crystal & symmetry & case & functional & surface energy per unit area [J/m^2] \\
\hline
C8H4O4Sn & C2 & (100) slab & ML-r²SCAN+rVV10 & 0.2 \\
ZnTi2O4 & Cmcm & (100) surface & ML-r²SCAN+rVV10 & 1.5 \\
Ti10NbAl3Cu2 & P1 & (11-1) slab & ML-r²SCAN & 2.0 \\
Zn3MoN4 & I-42m & (110) surface & ML-r²SCAN & 1.4 \\
YSc2Te & Pnma & (101) surface & ML-r²SCAN & 0.9 \\
Na2PrIn4O5 & P-3m1 & (01-11) slab & ML-r²SCAN & 0.5 \\
TaCoGeS & P63/mmc & (21-30) surface & ML-vdW-DF-cx & 1.4 \\
Ta2PO7F & Cmmm & (110) slab & ML-r²SCAN & 0.7 \\